Formula & Space group & Theory & Result \\
\hline
strontium gallate & P4_122 & ML-r2SCAN & highest Γ-point LO phonon wavenumber 791 1/cm \\
LiLuTeS & P3m1 & ML-HSE06 & predicted E_g^dir 3.16 eV \\